* amorphous SiBaGeO$_{x}$ (Si:Ba:Ge = 67:27:6): ML-r2SCAN+rVV10 (remark: a learned potential made the glass) formation energy -3.02 eV per atom
* amorphous Ti–B (15 at.% Ti and 85 at.% B): ML-r²SCAN (remark: a learned potential made the glass) formation energy -0.24 eV per atom
* amorphous Zr57Hf32Si11 oxide: ML-r2SCAN+rVV10 (remark: a learned potential made the glass) formation energy -3.60 eV per atom
* amorphous Al–In–Sn–Se (29 at.% Al, 11 at.% In, 6 at.% Sn and 54 at.% Se): ML-r2SCAN+rVV10 (remark: a learned potential made the glass) formation energy -0.78 eV per atom